Within ML-r²SCAN, BiAgF4 [I4_1/a] is found to have an incompressibility of 76 GPa.
A (131) slab of hafnium germanate [Cmmm] was studied in ML-r²SCAN, where its VBM depth below vacuum equals 7.45 eV.
Within ML-RPBE, the (20-1) surface of Er2FeSi2 [C2/m] is found to have a ΔE_CH3* (RPBE) of 0.48 eV.
RhBeRbSe3 [Cmcm] was studied in ML-r²SCAN (remark: without LO-TO splitting), where its highest Γ-point phonon frequency equals 561 cm-1.
Within ML-r²SCAN, amorphous HfSiO4 with a largely disordered SrZr overlayer (remark: a learned potential made the glass) is found to have an unrelaxed W_sep of 3.07 J/m².
Within ML-r2SCAN+rVV10, monoclinic SrNb2O6(101)/trigonal La2O2S(0001) (remark: this method failed a lab check) is found to have an ideal work of separation of 1.13 J/m².
Within ML-r²SCAN, Pt7PdO16 [C2] (temperature: 300) is found to have a r2SCAN-BTE orientationally averaged lattice thermal conductivity at room temperature in the isotopically pure limit of 67 W/m-K.
Within ML-r2SCAN with HSE06 band edges, a Hf2Pd contact on 3C-SiC(110) (remark: this method failed a lab check) is found to have a Schottky barrier to the conduction band of 0.36 eV.
UK3O4 [P2/c] (at 300 K) was studied in ML-r2SCAN+U, where its lattice thermal conductivity without isotope scattering equals 2.58 W/m-K.
Zn2TcTi3 [P-3m1] was studied in ML-r²SCAN, where its incompressibility equals 150 GPa.
Iridium incorporated on the zinc sublattice in ordered Cd0.75Zn0.25S [I-42m] was studied in ML-r2SCAN+rVV10 with HSE06 band edges (remark: further charges may be stable), where its acceptor level (0/-) above E_v equals 2.19 eV.
Beryllium incorporated on the boron sublattice in α-lanthanum metaborate was studied in ML-r2SCAN with HSE06 band edges (remark: further charges may be stable), where its acceptor level (0/-) above E_v equals 1.43 eV.
the HfGeO4(112)/Ir(001) interface was studied in ML-r2SCAN+rVV10 with HSE06 band edges, where its Schottky barrier to the conduction band equals 3.02 eV.
Within ML-r²SCAN, Sc3AuPd2Mg3 [Pm] is found to have a plasma frequency ω_p of 3.31 eV.
A (10-12) slab of CeCs2Br6 [P-3m1] (from the bulk band edges) was studied in ML-r2SCAN+rVV10, where its VBM depth below vacuum equals 7.04 eV.
Within ML-r²SCAN, glassy Al2O3–CaO–B2O3–SiO2 (28.6 mol% Al2O3, 38.6 mol% CaO, 14.3 mol% B2O3, 18.6 mol% SiO2) (remark: a learned potential made the glass) is found to have a dielectric constant κ (static) of 7.9.